crystal	space group	method	E [GPa]
Pd15NbB16	Cm	ML-r²SCAN	173